Rough figures, taken from calculations and perturbed at random

approximate HSE06 gives the 1NN complex of N at a site normally held by O with the Y_Hf substitutional defect in hafnon (HfSiO4) (remark: N_O–Y_Hf(+4) may not be converged; the host may rearrange around N_O–Y_Hf(+1); the host may rearrange around N_O–Y_Hf(+4)) a +4/+1 charge-state transition energy above the VBM of 1.38 eV.

approximate HSE06 gives the Sn_Si-H_i complex in diamond cubic Si (space group Fd-3m) a binding energy of the pair in charge state -1 of 0.26 eV.

approximate HSE06 predicts that substitutional aluminum on the hafnium sublattice next to a tantalum atom occupying a hafnium site in HfZrO4 (space group Pc) (an ordered alloy) has a ε(+1/0) − E_V of 1.35 eV.

approximate HSE06 predicts that Si on La's site next to interstitial O in hexagonal La2O3 has a depth of the +2/+1 level below the CBM of 4.39 eV.

approximate HSE06 predicts that substitutional Be on the Al sublattice next to interstitial H in zinc-blende AlAs has a binding energy (positive if they attract) (Fermi level at the valence band's top) of 0.72 eV.

approximate HSE06 predicts that a single F interstitial in the first coordination shell of a single Mn atom replacing Ga in alpha-GaN (remark: Mn_Ga–F_i can rearrange into a lower defect; F_i can rearrange into a lower defect) has a complex binding energy with E_F at mid-gap of 0.55 eV.

approximate HSE06 predicts that Si at a site normally held by Hf in the first coordination shell of F substituting for O in polar orthorhombic HfO2 (remark: some electrons of F_O–Si_Hf(-3) may be the host's own; some electrons of F_O–Si_Hf(-5) may be the host's own; F_O–Si_Hf(-5) may not be converged; the host may rearrange around F_O–Si_Hf(-5)) has a transition level above valence band (-3/-5) of 5.89 eV.

approximate HSE06 gives Ga on As's site next to Te on As's site in zinc-blende GaAs a pair binding energy at total charge 0 of 0.07 eV.